# Values estimated by a neural network for possibly hypothetical materials (not simulated directly)

We ran ML-r²SCAN+rVV10 on YBi22MoAs8Se24 in P1 (remark: without LO-TO splitting) and found that its top optical phonon is 228 cm-1.

When TaNb3S6 in P6_322 is calculated with ML-DFT (r2SCAN) (remark: without LO-TO splitting), the top optical phonon is 435 cm-1.

We ran ML-DFT (r2SCAN) on SrB2Al2O7 in R32 (remark: without LO-TO splitting) and found that its top optical phonon is 1301 cm-1.

We ran ML-r²SCAN+U on LaLuTi2O7 in P2_1 (remark: without LO-TO splitting) and found that its top optical phonon is 820 cm-1.

When Be12CON6 in R-3 is calculated with ML-DFT (r2SCAN) (remark: without LO-TO splitting), the top optical phonon is 999 cm-1.

We ran ML-DFT (r2SCAN) on BNbO4 in C2/c (remark: without LO-TO splitting) and found that its top optical phonon is 1054 cm-1.

We ran ML-DFT (r2SCAN) on Mg2In2Se5 in P-3m1 (remark: without LO-TO splitting) and found that its top optical phonon is 304 cm-1.

When Ca6Bi6PtO17 in Fdd2 is calculated with ML-DFT (r2SCAN) (remark: without LO-TO splitting), the top optical phonon is 616 cm-1.

When SbAs3 in Pmmn is calculated with ML-DFT (r2SCAN) (remark: without LO-TO splitting), the top optical phonon is 243 cm-1.

When CaZnHf2N4 in Cmcm is calculated with ML-DFT (r2SCAN) (remark: without LO-TO splitting), the top optical phonon is 772 cm-1.

We ran ML-DFT (r2SCAN) on K4(S2)(CO3) in P-6m2 (remark: without LO-TO splitting) and found that its top optical phonon is 1723 cm-1.

When Mo3B4O15 in Pm is calculated with ML-DFT (r2SCAN) (remark: without LO-TO splitting), the top optical phonon is 1446 cm-1.

When Co3As4P2O18 in Immm is calculated with ML-r²SCAN+U (remark: without LO-TO splitting), the top optical phonon is 1126 cm-1.

When rubidium tetrafluoroaluminate in P4/mbm is calculated with ML-DFT (r2SCAN) (remark: without LO-TO splitting), the top optical phonon is 682 cm-1.

When Mg2TaAlB8 in P6/mmm is calculated with ML-DFT (r2SCAN) (remark: without LO-TO splitting), the top optical phonon is 888 cm-1.

When Na3CuH6 in Pnma is calculated with ML-DFT (r2SCAN) (remark: without LO-TO splitting), the top optical phonon is 1961 cm-1.

We ran ML-r²SCANh on Li2In2Si2SeS7 in Cc (remark: without LO-TO splitting) and found that its top optical phonon is 582 cm-1.

We ran ML-hybrid DFT (HSE06) on AgNb2O6 in I222 (remark: without LO-TO splitting) and found that its top optical phonon is 862 cm-1.

When CsCoRhF6 in Imma is calculated with ML-r²SCAN+U (remark: without LO-TO splitting), the top optical phonon is 567 cm-1.

When Mn2Zr3O8 in Cmc21 is calculated with ML-r²SCAN+U (remark: without LO-TO splitting), the top optical phonon is 710 cm-1.

We ran ML-r²SCAN0 on LiYZr2O6 in P-31m (remark: without LO-TO splitting) and found that its top optical phonon is 711 cm-1.

When SrSc2S4 in Pnma is calculated with ML-DFT (r2SCAN) (remark: without LO-TO splitting), the top optical phonon is 380 cm-1.

When CsRa2Nb3O10 in P4/mmm is calculated with ML-DFT (r2SCAN) (remark: without LO-TO splitting), the top optical phonon is 859 cm-1.

When ZrTiNbTe2 in P4/nmm is calculated with ML-DFT (r2SCAN) (remark: without LO-TO splitting), the top optical phonon is 267 cm-1.

We ran ML-DFT (r2SCAN) on SrMgTiIn2O7 in P-1 (remark: without LO-TO splitting) and found that its top optical phonon is 721 cm-1.

When Fe5Ni3Pd3 in P4132 is calculated with ML-DFT (r2SCAN) (remark: without LO-TO splitting), the top optical phonon is 290 cm-1.

When NaFe(PO4)F in Pc is calculated with ML-r²SCAN+U (remark: without LO-TO splitting), the top optical phonon is 1134 cm-1.

We ran ML-r²SCAN+rVV10 on NiSnS3 in C2/m (remark: without LO-TO splitting) and found that its top optical phonon is 378 cm-1.

We ran ML-DFT (r2SCAN) on CaSn2 in Imma (remark: without LO-TO splitting) and found that its top optical phonon is 176 cm-1.

When K3NaV4Ni4O16 in P-1 is calculated with ML-r²SCAN+U+rVV10 (remark: without LO-TO splitting), the top optical phonon is 937 cm-1.

When Sr2ZnP2 in P3 is calculated with ML-DFT (r2SCAN) (remark: without LO-TO splitting), the top optical phonon is 295 cm-1.

When MgTiN2 in Pnma is calculated with ML-DFT (r2SCAN) (remark: without LO-TO splitting), the top optical phonon is 786 cm-1.